Every entry in this file is a machine-learned estimate of what the listed functional would return, not a calculated or measured result. Some random noise has been added.

The value we adopt for the surrogate r2SCAN+rVV10 film-substrate work of separation (including relaxation, with the impurity remaining on the surface where it is more stable) of a layer of Co(0001) on a substrate of fluorite-type CaF2(111) with 9.2e14 Ti atoms per square centimetre sandwiched between them (remark: this method failed a lab check: a work of adhesion's change between two substrates) is 0.82 J/m2.
Within the surrogate HSE06 approximation, the pairing energy (isolated neutral defects minus neutral pair, positive if bound) for a complex of the Al-on-Ge substitution and one As atom in place of a host Ge atom at nearest-neighbour separation in germanium takes the value about 1.6 eV.
The surrogate HSE06 result for the binding energy (drop in energy from two distant neutral defects to one neutral pair) of a single Cl interstitial and an interstitial Pd atom side by side in 3C-SiC is about 2.4 eV.
Modelling Si2N2O (Cmc21) containing substitutional Zn on the N site and the Nb_i defect as nearest neighbours with surrogate HSE06, one finds that the pair dissociation energy (energy needed to split the neutral pair into isolated neutral defects) is about 3.51 eV.
With surrogate r2SCAN+rVV10, the relaxed work of separation for Mo(110)/Pd-ended delafossite-type PdCoO2(0001) with 0.40 ML of B between film and substrate (remark: this method has passed no lab check, and failed one on pairs that react) is about 5.5 J/m².
Surrogate HSE06 | a pair of adjacent defects in ZnS comprising Mo substituting for Zn and the N interstitial | pair binding energy (neutral charge states, negative if unbound) | 4.6 eV
The predicted work of adhesion (energy per area to part the interface into relaxed surfaces, leaving the impurity where the energy is lower) for the interface between Sn(100) and Ga2O3(100) (β-gallia structure) containing H at a coverage of 0.67 ML (remark: this method failed a lab check: a work of adhesion's change between two substrates), using surrogate r2SCAN+rVV10, is about 0.3 J/m².
Within surrogate HSE06, the binding energy for a defect pair in wurtzite ZnO with the P_Zn substitutional defect next to the Br-on-O substitution (remark: all defects neutral) comes to about -1.0 eV.
For the first-neighbour pair formed by the Nb_Al substitutional defect and a single Ge atom replacing Al in zinc-blende AlAs, the neutral-state binding energy expected from surrogate HSE06 is 1.1 eV.
With exchange and correlation described by surrogate HSE06, the pair stabilization energy (energy saved by combining two neutral defects into a neutral complex) for Pt on a host lattice site in the first coordination shell of interstitial N in Ge (Fd-3m) is about 1.0 eV.
For the dopant segregation energy for one Sc atom in an interstitial position located at the Si(001)/ZrGe2 boundary (remark: an idealized interface), the surrogate r2SCAN value is -2.0 eV.
Within surrogate r2SCAN, the segregation energy (minimum dopant energy over interface sites minus its energy within the semiconductor) for P substituting for Ge where Ti3Au (relaxed from COD 1510314) meets Ge(110) (remark: an idealized interface) comes to about -2.2 eV.
